Output of a DFT surrogate for possibly hypothetical materials (not simulated directly)

CsAgFe<sub>2</sub>Cl<sub>8</sub> in P-1, No. 2 was studied in ML-r2SCAN+U+rVV10, where its electron band mass equals 30 m_0.
Within ML-DFT (r2SCAN), Mg3MoN4 in Fmm2 is found to have a hole effective mass of 1.2 m_0.
the interface between Pb(111) and YTaO<sub>4</sub>(−111) (M′-fergusonite structure) was studied in ML-r2SCAN+rVV10 with HSE06 band edges, where its n-type barrier height equals 1.5 eV.
Within ML-DFT (PBEsol), Ta<sub>3</sub>AgAl<sub>2</sub>C(100) surface in Fd-3m, No. 227 is found to have a WF of 4.2 eV.
Within ML-DFT (r2SCAN), zinc fluorogermanate (ZnGeF<sub>6</sub>) in R-3, No. 148 is found to have a predicted bandgap energy of 5.6 eV.
Within ML-DFT (r2SCAN), a-Al<sub>2</sub>O<sub>3</sub> with a Ba<sub>3</sub>Ni metal gate (remark: a learned potential made the glass; this method failed a lab check) is found to have an effective work function of 3.2 eV.
amorphous Zr<sub>0.52</sub>Ni<sub>0.42</sub>Al<sub>0.06</sub> was studied in ML-DFT (r2SCAN) (remark: a learned potential made the glass; the modulus is about 15% above a fully relaxed glass's), where its Young modulus equals 86 GPa.
A dilute V impurity in elemental ruthenium (Ru) in P6<sub>3</sub>/mmc, No. 194 was studied in ML-DFT (r2SCAN), where its solution energy relative to the elemental solute equals -0.7 eV.